YbRh$_2$ (space group Imma, orthorhombic) | ML-r2SCAN | ω$_p$ 3.29 eV
SnBiSbTe3 (space group C2) | ML-r2SCAN | ω$_p$ 1.39 eV
MgTi$_2$Pt$_2$ (space group P4/mbm, tetragonal) | ML-r2SCAN | ω$_p$ 3.30 eV
Ba$_2$Pd$_{12}$Ge$_7$ (space group P$\bar{6}$, hexagonal) | ML-r2SCAN | ω$_p$ 2.73 eV